| Formula | Functional | Remark | Estimated band gap energy by the Tauc method [eV] |
|---|---|---|---|
| amorphous Si-Mg-Ga-O (cation ratio Si:Mg:Ga = 70:25:5) | ML-r2SCAN with HSE06's shift | a learned potential made the glass; this method failed a lab check | 5.93 |
| amorphous Se-Sb-Te (29 at.% Sb and 13 at.% Te, balance Se) | ML-r2SCAN with HSE06's shift | a learned potential made the glass; this method failed a lab check | 1.03 |